According to ML-r2SCAN+rVV10, Cu6Ge3Ni2P12Pd (I4/mmm) has an elastic shear modulus of 54 GPa.
According to ML-r²SCAN, Co2GaZr (Fm-3m) has an elastic shear modulus of 89 GPa.